{"formula": "monoclinic GeN2Sc3Ti6", "sg": "C2/m", "case": "point defect V(N) (q = 0), N-rich", "xc": "ML-r2SCAN", "energy of formation [eV]": 4.7}
{"formula": "tetragonal La2P4ScZr", "sg": "P4/mmm", "case": "point defect V(Sc) (q = 0), Sc-rich", "xc": "ML-r2SCAN", "energy of formation [eV]": 4.9}
{"formula": "orthorhombic O10Ti3Zn4", "sg": "Pbca", "case": "point defect V(Zn) (q = 0), Zn-rich", "xc": "ML-r2SCAN", "energy of formation [eV]": 5.3}
{"formula": "monoclinic Mn2Se6Ti", "sg": "C2/m", "case": "point defect V(Ti) (q = 0), Ti-rich", "xc": "ML-r2SCAN", "energy of formation [eV]": 5.6}
{"formula": "trigonal Ag6InLa2", "sg": "P-3m1", "case": "point defect V(La) (q = 0), La-rich", "xc": "ML-r2SCAN", "energy of formation [eV]": 2.8}
{"formula": "monoclinic NiO8V3Zn2", "sg": "C2", "case": "point defect Vac(V) (q = 0), V-rich", "xc": "ML-r2SCAN", "energy of formation [eV]": 4.1}
{"formula": "trigonal O5Sr2Y2", "sg": "P-3m1", "case": "point defect V(O) (q = 0), O-rich", "xc": "ML-r2SCAN", "energy of formation [eV]": 6.7}
{"formula": "Mg2ZnAs2", "sg": "P42mc", "case": "neutral As vacancy, As-rich", "xc": "ML-r2SCAN", "energy of formation [eV]": 3.0}
{"formula": "monoclinic AgGaSTe", "sg": "Cc", "case": "point defect V(Ag) (q = 0), Ag-rich", "xc": "ML-r2SCAN+rVV10", "energy of formation [eV]": 0.6}
{"formula": "rhombohedral In2N2Zr3", "sg": "R-3m", "case": "point defect V(N) (q = 0), N-rich", "xc": "ML-r2SCAN", "energy of formation [eV]": 3.8}
{"formula": "monoclinic Co4PdSc3Zr2", "sg": "Pm", "case": "point defect V(Co) (q = 0), Co-rich", "xc": "ML-r2SCAN", "energy of formation [eV]": 0.8}
{"formula": "rhombohedral N6Y8Zr", "sg": "R-3", "case": "point defect V(N) (q = 0), N-rich", "xc": "ML-r2SCAN+rVV10", "energy of formation [eV]": 4.6}